Please note that all values here are machine-learned estimates of the indicated method's results, not actual calculations or measurements. Some random noise has been added.

If you need the relaxed work of separation (cost per unit area of detaching the film, with the impurity on the more favourable face) for the Pb(111)/YF3(111) (β-YF3 type) stack with 1.7 chlorine atoms per square nanometre between the layers (remark: this method failed a lab check: a work of adhesion's change between two substrates), ML-r2SCAN+rVV10 gives 0.2 J/m2.
The entry for the B_Si-Ag_i complex in zinc-blende Si0.5Ge0.5 (chemically ordered alloy) records the ML-HSE06 pair binding energy for neutral defects (positive = bound) as 1.1 eV.
With exchange and correlation described by ML-HSE06, the interstitial detachment energy (cost of moving the added interstitial far from the cluster, all species neutral) for an interstitial iron atom attached to the vacancy-dopant cluster B3V in Ge is about 3.7 eV.
Our ML-r²SCAN estimate of the bulk-to-interface transfer energy (dopant energy at the best interface site minus that in the semiconductor) for one hafnium atom in an interstitial position at the interface between ZrAs and Si(111) (remark: an idealized interface) is -0.2 eV.
According to ML-r2SCAN+rVV10, the relaxed film-substrate work of separation for the Ca(001)/ReB2(11-20) (rhenium diboride type) stack with fluorine at 1.75 monolayer coverage between the layers (remark: this method has passed no lab check, and failed one on pairs that react) equals 2.8 J/m2.
The ML-r²SCAN prediction for the work of separation (relaxed separated slabs minus the joined interface, per unit area, with the impurity on its preferred side) of the Pb(111)/NbB(010) (CrB type) interface with a sheet density of 4.8e14 boron atoms per cm² (remark: not checked against measurements) is 1.6 J/m2.
This section concerns the In(101)/Si2N2O(010) (sinoite type) interface with nitrogen at a dose of 4.7e14 cm^-2 (remark: this method failed its lab check), whose relaxed work of separation (impurity left on the energetically preferred surface) in ML-r2SCAN+rVV10 is 1.8 J/m2.
Applied to the dopant-decorated vacancy InCV in germanium, ML-HSE06 gives the total binding energy (neutral cluster relative to all its separate neutral parts, positive if bound) as about 1.25 eV.
Property: binding energy (positive if they attract) (between neutral defects); system: a nearest-neighbor Cl(Ge)–Zr(Ge) pair in germanium; ML-HSE06 value: 2.7 eV.
Note on niobium at an interstitial site next to germanium-site lithium in zinc blende SiGe (ordered alloy phase): E_bind (neutral pair from neutral constituents, > 0 is attractive) with ML-HSE06 is 2.3 eV.
In ML-r²SCAN, the segregation energy per dopant atom associated with magnesium at a site normally held by Si in the interfacial region of NbRh3 (relaxed from COD 1539040)/Si(001) (remark: an idealized interface) is about -2.8 eV.
For an extra chromium atom between lattice sites at the plane of contact between amorphous Sn0.6Zn0.4O1.6 and Si(001) (remark: an idealized interface; a learned potential made the glass), the segregation energy (dopant energy at the best interface site minus that inside the semiconductor) expected from ML-r²SCAN is -0.2 eV.
If you need the complex binding energy (isolated defects minus complex) for neutral pair from neutral constituents for substitutional bismuth complexed with substitutional manganese (BiGe–MnGe) in α-germanium, ML-HSE06 gives about 1.4 eV.
If you need the dopant segregation energy (best interface site relative to the semiconductor interior, negative if the interface is preferred) for gallium substituting for Si at the plane of contact between Ga and Si(110) (remark: an idealized interface), ML-r²SCAN gives about -0.55 eV.
For Y on Ge's site next to interstitial Al in diamond-cubic Ge (Fd-3m), we find the ML-HSE06 binding energy (positive if they attract) (between neutral defects) to be 3.4 eV.
